Estimates, from a fitted model

Columns: ML-estimated volume per atom [Å³]; ML-estimated Debye temperature [K]
Cr4CaO3F11 is 11.38 450
La₄FeY₂S₁₀ is 22.7 290
SnCs₃F₅ is 24.8 150
Eu3Te4 is 32.6 170
Ce2CuSbSe5 is 24.7 230
Gd₂O₇Tc₂ is 12.34 460
ZnNaH₅N₂As₂O₆ is 10.90 350
orthorhombic Rb₃IAu₄.₉₅In₀.₀₅ (Imma) is 30.3 110
Ba₂B₅H₂ClO₁₀ is 11.84 400
YCsS₂ is 28.8 270
tetragonal ZnNi₇ (I4/mmm) is 11.20 430
K2W3SeO13 is 14.82 280
TaEu₃P₃O is 22.8 250
Ba6Li2Mn2Ru2O17 is 13.47 370
Fe₃Si₂S₂ is 13.19 550
ZrO₃ is 11.56 510
NaCaH3 is 13.30 530
MnDy₂O₄ is 13.89 390
Eu₃Ge₄Pd₄ is 20.4 220
MnH₂Pb₂Br₃O₂ is 20.3 150
AgSb₂Ti₅ is 18.45 300
YMnP is 17.81 400
C₇.₉₅N₀.₀₅H₅Fe₂O₆S₂ is 13.92 280
Xe₀.₇₅Cd₀.₂₅ is 51.8 73
Al₄Ti₃Li₂O₁₂ is 9.81 740
KCoGe₂O₆ is 12.98 430
Zn5CuBi3 is 24.0 190
NdO₆RuSr₂ is 14.12 400
Ce₃Ge₆Ag₂₀ is 19.00 200
MgPO3F is 11.48 600
Zr3Ni4Sn2 is 16.51 360
AlO is 12.22 660